# Neural-network predictions for known or invented materials (not first-principles results)

ML-r2SCAN+rVV10 shifted to the HSE06 gap predicts that Br4 Li1 Sb1 in C2/m has an absorption coefficient at 589 nm from direct transitions of 0 per μm.
ML-r2SCAN+U shifted to the HSE06 gap predicts that Mn4 Mo3 O28 Sn7 V3 in P-1 has an absorption coefficient at 589 nm from direct transitions of 2 per μm.
ML-r2SCAN+U shifted to the HSE06 gap predicts that Cu1 Mn2 O14 Pd1 V4 in C2 has an absorption coefficient at 589 nm from direct transitions of 6 per μm.
ML-r2SCAN+rVV10 shifted to the HSE06 gap predicts that Br1 In1 O1 in Pmmn has an absorption coefficient at 589 nm from direct transitions of 0 per μm.